Values estimated by a neural network for real and hypothetical materials (not simulated directly)

an ML model of the study of a defect (r2SCAN, against HSE06's band edges) predicts that a hydrogen interstitial defect (H_{i}) in ordered InAs0.8P0.2 (space group #160) (remark: further charges may be stable) has an E_form (mid-gap Fermi level, growth conditions favoring the defect) of 1.3 eV. ML-r2SCAN with HSE06 band edges gives a lithium substitutional on calcium (Li_{Ca}) in ordered CaCd0.5Hg0.5S2 (space group #121) (optimal growth conditions for forming the defect) (remark: further charges may be stable) a defect formation enthalpy with the Fermi energy at midgap of 0.4 eV. ML-r2SCAN with HSE06 band edges predicts that the yttrium vacancy (V_{Y}) in Y3AgSiS7 (space group #35) (optimal growth conditions for forming the defect) (remark: further charges may be stable) has a defect formation enthalpy with the Fermi energy at midgap of 1.1 eV. ML-r2SCAN with HSE06 band edges predicts that a hydrogen interstitial defect (H_{i}) in Sr3WO6 (space group #148) (optimal growth conditions for forming the defect) (remark: further charges may be stable) has a defect formation enthalpy with the Fermi energy at midgap of 0.2 eV. ML-r2SCAN with HSE06 band edges predicts that a cobalt substitutional on aluminum (Co_{Al}) in Y4Al2O9 (space group #14) (optimal growth conditions for forming the defect) (remark: further charges may be stable) has a defect formation enthalpy with the Fermi energy at midgap of 0.5 eV. ML-r2SCAN with HSE06 band edges predicts that Mg vacancy in Mg2BeZnS4 (space group I-42m) (in the growth that favours it most) (remark: further charges may be stable) has a defect formation enthalpy with the Fermi energy at midgap of 1.3 eV. ML-r2SCAN with HSE06 band edges predicts that O on F's site in MgAu2F8 (space group P21/c) (in the growth that favours it most) (remark: further charges may be stable) has a defect formation enthalpy with the Fermi energy at midgap of 2.1 eV. ML-r2SCAN with HSE06 band edges gives Mg on Al's site in CaAlTaO5 (space group C2/c) (in the growth that favours it most) (remark: further charges may be stable) a defect formation enthalpy with the Fermi energy at midgap of 0.7 eV. ML-r2SCAN+rVV10 with HSE06 band edges gives a lutetium substitutional on cadmium (Lu_{Cd}) in ordered CdTe0.75S0.25 (space group #25) (optimal growth conditions for forming the defect) (remark: further charges may be stable) a defect formation enthalpy with the Fermi energy at midgap of 1.0 eV. ML-r2SCAN+rVV10 with HSE06 band edges predicts that the zinc vacancy (V_{Zn}) in ordered Mg0.5Zn0.5Te (space group #33) (optimal growth conditions for forming the defect) (remark: further charges may be stable) has a defect formation enthalpy with the Fermi energy at midgap of 0.8 eV. ML-r2SCAN+rVV10 with HSE06 band edges gives interstitial H in HfSe2 (space group P-3m1) (in the growth that favours it most) (remark: further charges may be stable) a defect formation enthalpy with the Fermi energy at midgap of 1.4 eV. ML-r2SCAN+rVV10 with HSE06 band edges predicts that the tellurium vacancy (V_{Te}) in Cu2HfTe3 (space group #9) (optimal growth conditions for forming the defect) (remark: further charges may be stable) has a defect formation enthalpy with the Fermi energy at midgap of 3.0 eV. an ML model of the study of a defect (r2SCAN, against HSE06's band edges) gives an aluminum interstitial defect (Al_{i}) in Si2BAs (space group #122) (remark: further charges may be stable) an E_form (mid-gap Fermi level, growth conditions favoring the defect) of 4.3 eV. ML-r2SCAN with HSE06 band edges gives a lithium substitutional on magnesium (Li_{Mg}) in Ca2MgWO6 (space group #14) (optimal growth conditions for forming the defect) (remark: further charges may be stable) a defect formation enthalpy with the Fermi energy at midgap of 0.2 eV. ML-r2SCAN with HSE06 band edges gives a rhodium substitutional on zinc (Rh_{Zn}) in CaZnSi2O6 (space group #15) (optimal growth conditions for forming the defect) (remark: further charges may be stable) a defect formation enthalpy with the Fermi energy at midgap of 0.4 eV. an ML model of the study of a defect (r2SCAN, against HSE06's band edges) predicts that an arsenic substitutional on selenium (As_{Se}) in BaPd(SeO3)2 (space group #15) (remark: further charges may be stable) has an E_form (mid-gap Fermi level, growth conditions favoring the defect) of 1.1 eV.